These calculated values have been blurred a little, so none is exact.

What does approximate HSE06 hybrid DFT give for the metastable E_CBM - E(+/0) of Si on Zr's site next to a vacancy of O in monoclinic ZrO2 (P21/c)? about 1.72 eV.
For the E_CBM - E(4+/3+) of the C_N–Zn_Al pair in aluminium nitride (AlN) (remark: C_N–Zn_Al(+4) can rearrange into a lower defect; C_N–Zn_Al(+4) may not be converged; C_N–Zn_Al(+3) has rearranged away from the named sites), approximate HSE06 hybrid DFT yields about 5.5 eV.
The approximate r2SCAN meta-GGA data give the energy of an interstitial in bulk In0.5Ga0.5P relative to the main interface site for H_i at the In0.5Al0.5P/In0.5Ga0.5P(001) heterointerface (1.55×10¹⁴ cm⁻²) as about -0.01 eV.
The approximate PBE0 prediction for the E(4+/+) - E_VBM of the C_N–H_i pair in aluminium nitride (AlN) (remark: C_N–H_i(+4) may not be converged) is 1.02 eV.
System: the Re_W–Va_Se pair in 2H-tungsten(IV) selenide; functional: approximate r2SCAN meta-GGA; lowest obtained energy ΔE_min at 4.14 Å defect spacing and charge +1, measured from the closest-pair configuration: 0.01 eV.
Evaluating the association energy (neutral pair from neutral constituents, positive means attraction) for the Li_Zn–Va_In pair in indium gallium zinc oxide (InGaZnO4) (P2/m, ordered alloy) (remark: Li_Zn–v_In(0) can rearrange into a lower defect; the host may rearrange around Li_Zn–v_In(0); Li_Zn–v_In can rearrange into a lower defect; the host may rearrange around v_In(0)) with approximate HSE06 hybrid DFT gives 0.48 eV.
Modelling Se substituting for Ge or Si at the Ge/Si(110) heterointerface (1.59×10¹⁴ cm⁻²) with approximate HSE06 hybrid DFT, one finds that the energy of segregation from the silicon interior to the interface is -0.14 eV.
Approximate r2SCAN meta-GGA predicts the mean segregation energy ΔE_seg per point defect for the S-doped Ru (20-23) GB (model 2, interstitial site 1) to be about -2.74 eV.
Based on approximate HSE06 hybrid DFT, the association energy (neutral pair from neutral constituents, positive means attraction) for the Va_Mg–Va_O pair in magnesium monoxide (MgO) is estimated at 7.01 eV.
Question: For Sn on Hf's site next to Y on Hf's site in monoclinic HfO2 (P21/c), what is the metastable E_CBM - E(−/2−) in approximate HSE06 hybrid DFT? Answer: about 0.3 eV.
Using approximate HSE06 hybrid DFT, we find that the association energy (neutral pair from neutral constituents, positive means attraction) for the Ge_Ga–S_N pair in gallium mononitride (GaN) is about -0.5 eV.
The approximate HSE06 hybrid DFT prediction for the E(+/0) - E_VBM of the Ga_Zr–La_Zr pair in monoclinic zirconium(IV) oxide (remark: the host may rearrange around Ga_Zr–La_Zr(+1); a lower state of Ga_Zr–La_Zr(+1) may be missing; the host may rearrange around Ga_Zr–La_Zr(0)) is 0.68 eV.
